formula & space group & case & method & remark & (0/+) level relative to the valence band maximum [eV] \\
\hline
cerium plutonium oxide CePuO$_5$ & C2/c, monoclinic & O vacancy (V$_{\mathrm{O}}$) & ML-r2SCAN with HSE06 band edges & further charges may be stable & 2.14 \\
zinc metagermanate (ZnGeO$_3$) & R-3, rhombohedral & H interstitial (H$_{\mathrm{i}}$) & ML-r2SCAN with HSE06 band edges & further charges may be stable & 4.35 \\